Estimated by a model fitted to DFT

According to estimated r2SCAN+rVV10, Pd(001) on a calcium hexaboride-type LaB6(111) substrate (remark: this method has passed no lab check, and failed one on pairs that react) has a work of interfacial separation per unit area of 2.87 J m⁻².